Predictions of a model fitted to DFT for possibly hypothetical materials (not calculations).

We ran ML-r²SCAN on AuAlWO₆ (space group Pmma, #51) and found that its total (electronic + ionic) dielectric constant is 14.5.
We ran ML-r²SCAN on Ba2Ti2O7 (space group P-1) and found that its total (electronic + ionic) dielectric constant is 11.8.